Formula  Symmetry  Functional  Remark  Result
Mg₄TeSeSO  #121  ML-r²SCAN  -  hole mass 1.09 m_e
In₀.₂₅Ga₀.₇₅Sb/In₀.₃₁₂₅Al₀.₆₈₇₅As heterostructure, strained to InP (001)  -  ML-HSE06+SOC  this method failed a lab check  hole barrier from the first layer into the second 1.26 eV